Output of a DFT surrogate.

ML-r2SCAN+rVV10 run on melt-quenched amorphous zinc tin gallium indium oxide (Zn0.37Sn0.29Ga0.19In0.15O1.46) (remark: a learned potential made the glass) finished: Young's modulus = 112 GPa